| Formula | Space group | System | Functional | Remark | Result |
|---|---|---|---|---|---|
| ZnSnF$_6$ (zinc hexafluorostannate) | R$\bar{3}$, #148 | I substitutional on Sn, in the growth limit that most favours this defect | ML-r²SCAN with HSE06 band edges | further charges may be stable | formation energy for E$_F$ in the middle of the band gap 1.04 eV |
| Ga$_{12}$SbP$_{11}$ | Cm, #8 | P-on-Ga antisite, in the growth limit that most favours this defect | ML-r²SCAN with HSE06 band edges | further charges may be stable | formation energy for E$_F$ in the middle of the band gap 2.46 eV |
| CdMg$_3$B$_4$S$_{10}$ | P$\bar{4}$3m, #215 | S self-interstitial, in the growth limit that most favours this defect | ML-r²SCAN with HSE06 band edges | further charges may be stable | formation energy for E$_F$ in the middle of the band gap 1.17 eV |
| TaK$_3$O$_4$ | Pmn2$_1$, #31 | F substitutional on O | an ML model of the study of a defect (r²SCAN+rVV10, against HSE06's band edges, with one trapped carrier's self-interaction removed) | further charges may be stable | defect formation energy for a midgap Fermi level, minimized over the allowed atomic chemical potentials 0.16 eV |
| Zn2SeS | P-4m2 | Li on Zn's site, in the growth that favours it most | ML-r²SCAN with HSE06 band edges | further charges may be stable | formation energy for E$_F$ in the middle of the band gap -0.09 eV |
| BeAs2 | C2/c | Ge on As's site, in the growth that favours it most | ML-r²SCAN with HSE06 band edges | further charges may be stable | formation energy for E$_F$ in the middle of the band gap 0.70 eV |
| Au$_2$BaO$_2$ | I4/mmm, #139 | Au-on-Ba antisite, in the growth limit that most favours this defect | ML-r²SCAN with HSE06 band edges | further charges may be stable | formation energy for E$_F$ in the middle of the band gap 1.49 eV |
| MgSe (magnesium selenide) | Fm$\bar{3}$m, #225 | Pd substitutional on Se | an ML model of the study of a defect (r²SCAN, against HSE06's band edges) | further charges may be stable | defect formation energy for a midgap Fermi level, minimized over the allowed atomic chemical potentials 1.80 eV |
| Ca4Bi2O | I4/mmm | interstitial H | an ML model of the study of a defect (r²SCAN+rVV10, against HSE06's band edges) | further charges may be stable | defect formation energy for a midgap Fermi level, minimized over the allowed atomic chemical potentials 1.19 eV |
| BiMgO<sub>6</sub>SiY | No. 7 | H<sub>i</sub> | an ML model of the study of a defect (r²SCAN, against HSE06's band edges, with one trapped carrier's self-interaction removed) | further charges may be stable | defect formation energy for a midgap Fermi level, minimized over the allowed atomic chemical potentials 1.28 eV |
| CdSe | F-43m | Br on Se's site, in the growth that favours it most | ML-r²SCAN with HSE06 band edges | further charges may be stable | formation energy for E$_F$ in the middle of the band gap -0.32 eV |
| DyTlSe$_2$ | R$\bar{3}$m, #166 | H interstitial | an ML model of the study of a defect (r²SCAN+rVV10, against HSE06's band edges) | further charges may be stable | defect formation energy for a midgap Fermi level, minimized over the allowed atomic chemical potentials 1.42 eV |
| Be$_2$OS | I$\bar{4}$2d, #122 | Rh substitutional on S | an ML model of the study of a defect (r²SCAN, against HSE06's band edges, with one trapped carrier's self-interaction removed) | further charges may be stable | defect formation energy for a midgap Fermi level, minimized over the allowed atomic chemical potentials 3.34 eV |
| Re$_3$HgSe$_4$Cl$_2$ | P$\bar{1}$, #2 | Re vacancy, in the growth limit that most favours this defect | ML-r²SCAN+rVV10 with HSE06 band edges | further charges may be stable | formation energy for E$_F$ in the middle of the band gap 2.86 eV |
| Ta$_3$Sc$_2$O$_8$S$_2$ | Pm, #6 | Sc vacancy, in the growth limit that most favours this defect | ML-r²SCAN with HSE06 band edges | further charges may be stable | formation energy for E$_F$ in the middle of the band gap 0.35 eV |
| Al$_2$CaBa$_2$P$_4$ | C2/m, #12 | Ni substitutional on Ca, in the growth limit that most favours this defect | ML-r²SCAN+rVV10 with HSE06 band edges | further charges may be stable | formation energy for E$_F$ in the middle of the band gap 1.91 eV |
| MgGa2O4 | Fd-3m | Pd on Mg's site, in the growth that favours it most | ML-r²SCAN with HSE06 band edges | further charges may be stable | formation energy for E$_F$ in the middle of the band gap 1.56 eV |
| SrGa$_2$O$_4$ (strontium gallate) | I$\bar{4}$, #82 | Cl substitutional on O, in the growth limit that most favours this defect | ML-r²SCAN with HSE06 band edges | further charges may be stable | formation energy for E$_F$ in the middle of the band gap 0.56 eV |
| GaZn$_2$CuSe$_4$ | I$\bar{4}$2m, #121 | As substitutional on Se, in the growth limit that most favours this defect | ML-r²SCAN with HSE06 band edges | further charges may be stable | formation energy for E$_F$ in the middle of the band gap 0.72 eV |
| Ag2SnTe2Se | Cmc21 | interstitial H, in the growth that favours it most | ML-r²SCAN+rVV10 with HSE06 band edges | further charges may be stable | formation energy for E$_F$ in the middle of the band gap 1.33 eV |
| Al6B2Te9Se3 | P21/m | interstitial Se, in the growth that favours it most | ML-r²SCAN with HSE06 band edges | further charges may be stable | formation energy for E$_F$ in the middle of the band gap 1.22 eV |
| NbS$_3$ (niobium trisulfide) | P$\bar{1}$, #2 | H interstitial, in the growth limit that most favours this defect | ML-r²SCAN+rVV10 with HSE06 band edges | further charges may be stable | formation energy for E$_F$ in the middle of the band gap 1.37 eV |
| orthopyroxene magnesium metagermanate | - | Hf substitutional on Mg, in the growth limit that most favours this defect | ML-r²SCAN with HSE06 band edges | further charges may be stable | formation energy for E$_F$ in the middle of the band gap -0.15 eV |
| SiSe$_2$ (silicon diselenide) | Ibam, #72 | Mn substitutional on Si | an ML model of the study of a defect (r²SCAN+rVV10, against HSE06's band edges) | further charges may be stable | defect formation energy for a midgap Fermi level, minimized over the allowed atomic chemical potentials 0.97 eV |